Machine-learning estimates, not calculations

- V (110) on Ca-terminated CaTiO₃ (010): surrogate r2SCAN+rVV10 (remark: this method failed a lab check: a work of adhesion's change between two substrates) W_sep 1.7 J/m2
- cubic Nb₃Ge (111) on top of cubic MgS (100): surrogate r2SCAN+rVV10 (remark: this method failed a lab check: work of separation) W_sep 1.45 J/m2
- orthorhombic WTe₂ (001) on top of cubic HfO₂ (111): surrogate r2SCAN+rVV10 (remark: this method failed a lab check: work of separation) W_sep 0.43 J/m2
- Fd-3m LaNi2(111) on F-43m BN(111)B: surrogate r2SCAN+rVV10 (remark: this method failed a lab check: work of separation) W_sep 3.91 J/m2
- cubic LaPb₃ (100) on top of hexagonal Nb₃Te₄ (101̄0): surrogate r2SCAN+rVV10 W_sep 1.18 J/m2
- cubic Mo₃Ge (110) on top of cubic Pd₁₆S₇ (110): surrogate r2SCAN+rVV10 W_sep 3.98 J/m2
- Fm-3m La(110) on R-3c PrAlO3(11-20): surrogate r2SCAN+rVV10 (remark: this method failed a lab check: work of separation) W_sep 2.12 J/m2
- orthorhombic FeAs₂ (010) on top of rhombohedral NdAlO₃ (112̄0): surrogate r2SCAN+rVV10 W_sep 0.99 J/m2
- hexagonal ZrNi₃ (0001) on top of hexagonal Zr₃Al₃C₅ (0001): surrogate r2SCAN+rVV10 W_sep 3.15 J/m2
- tetragonal Ni₂B (110) on top of cubic LaMg (110): surrogate r2SCAN+rVV10 W_sep 3.59 J/m2
- cubic ScRh₃ (110) on top of cubic TlBr (110): surrogate r2SCAN+rVV10 (remark: this method failed a lab check: work of separation) W_sep 1.65 J/m2
- hexagonal TaGe₂ (0001) on top of orthorhombic CsO (010): surrogate r2SCAN+rVV10 (remark: this method failed a lab check: work of separation) W_sep 1.09 J/m2
- cubic NdPt₂ (110) on top of rhombohedral B₁₃C₂ (011̄2): surrogate r2SCAN+rVV10 W_sep 3.57 J/m2
- cubic LiCl (100) on top of orthorhombic NdBO₃ (101): surrogate r2SCAN+rVV10 W_sep 0.63 J/m2
- R-3c NaNO3(10-11) on P63/mmc CuAlO2(11-20): surrogate r2SCAN+rVV10 W_sep 0.49 J/m2
- tetragonal MnIr (101) on top of rhombohedral KLaTe₂ (0001): surrogate r2SCAN+rVV10 (remark: this method failed a lab check: work of separation) W_sep 0.44 J/m2